ML-DFT-r2SCAN gives the Sc₃Se (210) surface (Pnma) an electron work function of 3.30 eV.
an ML model of a learned potential predicts that Ga–Te glass (44 at.% Ga and 56 at.% Te) has a volumetric mass density of 5.04 g/cc.
ML-r2SCAN+rVV10 gives the Sc₄GeS₂ (130) surface (Cmcm) a specific surface energy of 1.05 J/m².
ML-DFT-HSE06 gives TlYGeSe₃ (P2₁/m) an estimated energy gap of 1.32 eV.
ML-r2SCAN+rVV10 gives the dilute limit of Pt doping in antimony (R-3m) an impurity solution energy relative to its pure element of 0.11 eV.
ML-r2SCAN+rVV10 with HSE06 band edges gives the single-layer ZrS₃/Pd(111) interface (remark: this method failed a lab check) an n-type Schottky barrier of 0.43 eV.
ML-r2SCAN+rVV10 with HSE06 band edges predicts that Ni(001) in contact with BaO-terminated BaTiO₃(001) has an n-type Schottky barrier of 1.21 eV.
ML-r2SCAN+rVV10 gives In–Sb–Se glass (21 at.% In, 14 at.% Sb and 65 at.% Se) (remark: a learned potential made the glass) a volumetric mass density of 5.28 g/cc.